# Output of a DFT surrogate (not simulated directly)

compound & symmetry & system & functional & remark & result \\
\hline
crystalline Ti3Ta on amorphous HfO2 & - & - & ML-DFT (r2SCAN) & a learned potential made the glass & work of separation with slabs frozen at the interface geometry 4.29 J/m2 \\
NaLi5MgTe4 & P21/m & Zr atom occupying a Li lattice site, at the chemical potential limit most favorable to the defect & ML-r²SCAN with HSE06 band edges & further charges may be stable & formation energy with the Fermi level at midgap 1.62 eV \\
tetragonal SnO2(100)/tetragonal TaBO4(110) & - & - & ML-r²SCAN+rVV10 with HSE06 band edges & - & valence band offset (SnO2 relative to TaBO4) -0.23 eV \\
C2H6TiO6P2 & P-1 & - & ML-r²SCAN+rVV10 & - & hole mass 6.3 m_0 \\